Surrogate-model predictions

* Pm-3m BaNbO3(110) on Fm-3m NaH(100): surrogate r2SCAN+rVV10 (remark: this method failed a lab check: work of separation) separation work 1.18 J m⁻²
* cubic HfMo₂(111) deposited on cubic Rh₂P(100): surrogate r2SCAN+rVV10 separation work 5.78 J m⁻²
* rhombohedral SrSn₂As₂(0001) deposited on tetragonal GeO₂(100): surrogate r2SCAN+rVV10 (remark: this method failed a lab check: work of separation) separation work 0.3 J m⁻²
* cubic LuRh₂(110) deposited on monoclinic Ta₆S(10-1): surrogate r2SCAN+rVV10 separation work 4.55 J m⁻²
* Pnnm PtGe2(101) on Pnnm CuSe2(001): surrogate r2SCAN+rVV10 separation work 1.09 J m⁻²
* tetragonal Hf₂Si(101) deposited on cubic MgAu(100): surrogate r2SCAN+rVV10 separation work 3.05 J m⁻²
* tetragonal Gd₂BiO₂(101) deposited on tetragonal Ga₂Te₅(100): surrogate r2SCAN+rVV10 (remark: this method failed a lab check: work of separation) separation work 0.63 J m⁻²
* Cmcm TiSi2(021) on Pnma ZrPtGe(001): surrogate r2SCAN+rVV10 separation work 3.04 J m⁻²